The standard ML-estimated Debye temperature θ_D of BaS2Bi2 is 210 kelvin.
The standard ML-estimated melting point of Mn$_{4}$As$_{2}$Se$_{2}$O$_{13}$ is 1142 K.
The standard ML-estimated band gap of KSb0.2Bi0.8PbS3 is 1.34 eV.
The standard ML-estimated C_11 of Pb$_{2}$Yb$_{2}$O$_{7}$ is 279 GPa.